{"compound": "ScSe(100) [Fm3̄m]/AlGa₃N₄(010) [Cm] [wurtzite (11-20)] interface", "method": "ML-r²SCAN+rVV10", "remark": "this method failed a lab check", "ideal work of separation [J/m^2]": 1.55}
{"compound": "Ti₆MnCu₄Bi₂", "space_group": "I4/mmm", "system": "(001) surface plane", "method": "ML-r2SCAN", "r²SCAN adsorption energy of H [eV]": 0.03}
{"compound": "Ca5IrAu2", "space_group": "Pbam", "method": "ML-r2SCAN", "free-carrier plasma frequency [eV]": 2.57}
{"compound": "Sr3In2As4", "space_group": "Pnnm", "method": "ML-r²SCAN and r²SCAN+rVV10", "low-frequency dielectric constant": 17.4}
{"compound": "MgMoH₈", "space_group": "P4/mcc", "method": "ML-r²SCAN+rVV10", "estimated Eg [eV]": 2.39}
{"compound": "Sb3Pt on amorphous HfO2", "method": "ML-r2SCAN", "remark": "a learned potential made the glass", "work of separation W_sep without relaxation [J/m^2]": 0.27}
{"compound": "Ca₂Ta₂O₇(100) [Fd3̄m]/TaN(100) [Fm3̄m] interface", "method": "ML-r²SCAN+rVV10", "remark": "this method failed a lab check", "ideal work of separation [J/m^2]": 1.53}
{"compound": "Nb3Te on 3C-SiC(110)", "method": "ML-r2SCAN", "γ_int [J/m^2]": 1.88}
{"compound": "Ba2In2O5", "space_group": "Ima2", "system": "Al on In's site", "method": "ML-HSE06", "remark": "further charges may be stable", "(0/+) thermodynamic transition level above the valence band edge [eV]": 0.12}
{"compound": "Lu₅Sb₃C", "space_group": "P6₃/mcm", "method": "ML-r2SCAN", "free-carrier plasma frequency [eV]": 2.16}
{"compound": "Ni₈PTe₂", "space_group": "C2/m", "method": "ML-r2SCAN", "estimated Eg [eV]": 0.00}
{"compound": "melt-quenched amorphous As₃₀S₁₀Se₆₀", "method": "ML-r²SCAN+D3", "remark": "a learned potential made the glass", "estimated band gap excluding tail states [eV]": 1.68}